Estimated by a model fitted to DFT

According to ML-predicted r2SCAN+rVV10, Fm-3m Ca(100) on Pm-3m Ba3SnO(100) has an interface separation energy of 1.27 J/m².
According to ML-predicted r2SCAN+rVV10, the Sr3SnO(100)/Tb(10-10) interface has an interface separation energy of 1.45 J/m².
According to ML-predicted r2SCAN+rVV10, the 1T'-MoTe2(001)/TaRu(110) interface has an interface separation energy of 1.74 J/m².
According to ML-predicted r2SCAN+rVV10, P63/mmc Pt2B(0001) on R-3m Ti8C5(0001) has an interface separation energy of 6.02 J/m².
According to ML-predicted r2SCAN+rVV10, the TiB(001)/CuSe2(010) interface has an interface separation energy of 3.28 J/m².
According to ML-predicted r2SCAN+rVV10, the monoclinic MoO2(10-1)/Sb2Te3(0001) interface (remark: this method failed a lab check: work of separation) has an interface separation energy of 0.28 J/m².
At the ML-predicted r2SCAN+rVV10 level, F-43m BeTe(110) on C2/m Sb2AsS2(20-1) shows an interface separation energy of 0.27 J/m².
According to ML-predicted r2SCAN+rVV10, the Au(110)/KrF2(101) interface (remark: this method failed a lab check: work of separation) has an interface separation energy of 1.51 J/m².